ordered In0.5Ga0.5P (space group #122), Mg incorporated on the Ga sublattice (MgGa) / ML-DFT-HSE06 (remark: further charges may be stable) / E_CBM - E(0/-) 1.9 eV
alpha-BeBr2, Li incorporated on the Be sublattice (LiBe) / ML-DFT-HSE06 (remark: further charges may be stable) / E_CBM - E(0/-) 5.0 eV
Ba2Mg3F10 (space group #12), Se incorporated on the F sublattice (SeF) / ML-r2SCAN with HSE06 band edges (remark: further charges may be stable) / E_CBM - E(0/-) 4.8 eV
Zn2ReO4 (space group #15), H interstitial defect (H_i) / ML-DD-RSH-CAM (remark: further charges may be stable) / E_CBM - E(0/-) 0.6 eV